Properties predicted by machine learning for known or invented materials.

At the ML-DFT (r2SCAN) level, AuFe3GaPd3Pt4 (F-43m, cubic) shows a bulk modulus of elasticity of 199 GPa.
According to ML-r2SCAN+rVV10, Cs2Rb4TeS2Br18 (C2/c) has a bulk modulus of elasticity of 13 GPa.
At the ML-DFT (r2SCAN) level, Sr2Rh3IrAs4 (P-4m2) shows a bulk modulus of elasticity of 122 GPa.
According to ML-r2SCAN+U, LuNb3Cr2Bi3S18 (P-1) has a bulk modulus of elasticity of 30 GPa.